Task: estimate the ML-r²SCAN result for Fe3Si deposited on H-terminated diamond(001).
Answer: interface energy 3.04 J/m²

Task: estimate the ML-r2SCAN+rVV10 result for NaGaSnO4 (No. 26).
Answer: mean electron effective mass 0.30 m_e